# Learned estimates of DFT results for materials that may not exist

ML-r2SCAN+rVV10 run on Tm2SrSe4 [Pnma, No. 62] finished: m_e* = 0.48 mₑ
ML-r2SCAN meta-GGA run on CoTl2F4 [I422, No. 97] finished: m_e* = 0.75 mₑ
ML-r2SCAN meta-GGA run on Ge2MoO7 [Cmce, No. 64] finished: m_e* = 0.80 mₑ
ML-r2SCAN+U run on Ni3TiSb2P6O24 [R3, No. 146] finished: m_e* = 10.7 mₑ
ML-r2SCAN+rVV10 run on Si3As2Se3 [P1, No. 1] finished: m_e* = 0.46 mₑ
ML-r2SCAN+rVV10 run on MgBa2H6 [P63mc, No. 186] finished: m_e* = 0.74 mₑ
ML-r2SCAN+rVV10 run on (C6H10O4N2)Cl2 [P-1, No. 2] finished: m_e* = 4.2 mₑ
ML-r2SCAN meta-GGA run on Al7Si7HgAs11 [C2/c, No. 15] finished: m_e* = 0.44 mₑ